# Estimates from a network trained on simulations (not simulated directly)

| compound | symmetry | functional | remark | result |
|---|---|---|---|---|
| Mg4Ga5Bi | Pmmm | ML-r2SCAN | - | interband part of Im ε(ω) at a photon energy of 0.75 eV 85 |
| Ga7Ge7H14S2 | P-1 | ML-r2SCAN+rVV10 | - | E_CB2 − E_CB1 0.28 eV |
| Hf30.3Al9.1O33.3N27.3 glass | - | ML-r2SCAN+rVV10 | a learned potential made the glass | mean coordination of the cations 5.56 |
| Sr2Pt4Al5 | Fmmm | ML-r2SCAN | - | average imaginary part of the interband relative permittivity (800–2500 nm) 37.3 |